# Machine-learning estimates for real and hypothetical materials (not calculations)

[ML-DFT-PBEsol] SiTc₂₄Os₇N₈ (space group Cm): shear modulus G = 196 GPa
[ML-DFT-r2SCAN] SrTi₂Eu₂O₈ (space group R-3): shear modulus G = 59 GPa
[ML-DFT-r2SCAN] Pt₁₅TaSi₈ (space group I-4m2): shear modulus G = 63 GPa
[ML-DFT-r2SCAN] Y₃HfAs₈Pd₂Pt₆ (space group P4): shear modulus G = 34.5 GPa
[ML-DFT-r2SCAN] SiB₂₄C (space group P-4n2): shear modulus G = 226 GPa
[ML-DFT-r2SCAN] SrNi₂SnP (space group P2/m): shear modulus G = 39.3 GPa
[ML-r2SCAN+rVV10] SrBr₂·6H₂O (space group P321): shear modulus G = 10.0 GPa
[ML-DFT-r2SCAN] Rb3Li3Si2Hg3S8 (space group P-1): shear modulus G = 10.0 GPa